# Machine-learning estimates for real and hypothetical materials

We ran ML-DFT (r2SCAN) on amorphous Ge₀.₉₃La₀.₀₇O₀.₇₈₆N₀.₇₈₆ (remark: a learned potential made the glass) and found that its DC dielectric constant is 11.3. We ran ML-r²SCAN+rVV10 on amorphous Ge23As28Si10Se39 (remark: a learned potential made the glass) and found that its E is 25.9 GPa. When Ca4Sb2O9 (P-3c1) is calculated with ML-DFT (r2SCAN) (remark: without LO-TO splitting), the highest phonon wavenumber at q = 0 (without LO–TO splitting) is 690 1/cm. We ran ML-DFT (r2SCAN) on trigonal LuMg₂Mn₁₂Si₁₃ (P3) and found that its ω_p is 1.22 eV.